compound & functional & shortest film–substrate distance [Å] \\
\hline
YB$_{12}$(100)/MgO(100) junction & ML-r2SCAN+rVV10 & 1.5 \\
Al(100)/Sr$_{2}$Ta$_{2}$O$_{7}$(010) junction & ML-r2SCAN+rVV10 & 1.9 \\
ZnO(11-20)/BaS$_{3}$(001) junction & ML-r2SCAN+rVV10 & 2.3 \\
Ti(0001)/Zr$_{2}$N$_{2}$S(0001) junction & ML-r2SCAN+rVV10 & 2.0 \\